Q: What does ML-DFT-r2SCAN give for LuZr3Be4Ge4 in #42?
A: The room-temperature resistivity is 17.0 μΩ-cm.

Task: estimate the ML-DFT-r2SCAN result for Ge(111) contacted by Cr.
Answer: γ_int 1.29 J m-2